These calculated values have been blurred a little, so none is exact

approximate HSE06 predicts that Ca substituting for Zr adjacent to Cl substituting for O in monoclinic ZrO₂ (remark: the host may rearrange around Ca_Zr–Cl_O(+2); a lower state of Ca_Zr–Cl_O(+2) may be missing; the host may rearrange around Ca_Zr–Cl_O(+1)) has an ε(2+/+) − Ev of 0.44 eV.
approximate HSE06 gives C substituting for B adjacent to H at an interstitial site in c-BN an ε(+/0) − Ev of 2.81 eV.
approximate r²SCAN gives Pdᵢ migration in zircon-type ZrSiO₄ (space group I4₁/amd) (net charge 0) an Em along [0 0 1] of 0.36 eV.
approximate HSE06 gives Hf on In's site next to a vacancy of In in InGaZnO4 (space group P2/m) (an ordered alloy) (remark: the host may rearrange around Hf_In–v_In(+1); Hf_In–v_In can rearrange into a lower defect; the host may rearrange around v_In(0)) a pairing energy for (Hf_In–Va_In)⁺ formed from Hf_In⁺ + Va_In⁰ (positive if bound) of 0.7 eV.
approximate r²SCAN gives P migration by the interstitial mechanism in GaSb (space group F-43m) (zinc-blende, charge -1) (remark: The final single points moved r2SCAN's barrier by +0.25 eV, so it depends on the k-points, or on which electronic state a run finds) a 3D migration energy barrier Em of 0.89 eV.
approximate HSE06 gives F on O's site next to W on Hf's site in HfZrO4 (space group Pc) (an ordered alloy) an ε(0/−) − Ev of 5.33 eV.
approximate HSE06 predicts that Cl substituting for Te adjacent to P substituting for Te in zinc blende CdTe (space group F4̄3m) has a pairing energy for EF at midgap (positive if bound) of 0.09 eV.
approximate HSE06 predicts that Sr on Hf's site next to Ti on Hf's site in HfO2 (space group Pca21) has an ε(2−/3−) − Ev of 4.05 eV.
approximate HSE06 predicts that O on N's site next to a vacancy of Ga in wurtzite GaN (space group P63mc) has a pairing energy for (O_N–Va_Ga)²⁻ formed from O_N⁺ + Va_Ga³⁻ (positive if bound) of 2.21 eV.
approximate HSE06 gives Be on B's site next to a vacancy of B in cubic BAs (space group F-43m) a pairing energy for (Be_B–Va_B)⁻ formed from Be_B⁻ + Va_B⁰ (positive if bound) of 0.36 eV.
approximate HSE06 predicts that N substituting for O in anatase TiO₂ has an ε(5+/−) − Ev of 2.76 eV.
approximate r²SCAN gives Hᵢ migration in fcc Al (space group Fm3̄m) a 3D migration energy barrier Em of 0.36 eV.
approximate r²SCAN gives Mo migration by the interstitial mechanism in YF3 (space group Pnma) (orthorhombic, charge +2, unpaired electrons: 2) an Em along [0 1 0] of 1.74 eV.
approximate HSE06 predicts that Sn substituting for In adjacent to a vacant In site in CuAu-I ordered InGaAs₂ (an ordered alloy) (remark: Sn_In–v_In can rearrange into a lower defect; v_In can rearrange into a lower defect) has a pairing energy for EF at midgap (positive if bound) of 0.39 eV.
approximate HSE06 gives Mg substituting for Al adjacent to Zn substituting for Al in α-Al₂O₃ (space group R3̄c) a pairing energy for (Mg_Al–Zn_Al)⁺ formed from Mg_Al⁰ + Zn_Al⁺ (positive if bound) of 0.18 eV.
approximate HSE06 gives a vacancy of P next to interstitial H in zinc-blende GaP (space group F-43m) (remark: v_P–H_i can rearrange into a lower defect; v_P can rearrange into a lower defect) a pairing energy for neutral defects (positive if bound) of 2.45 eV.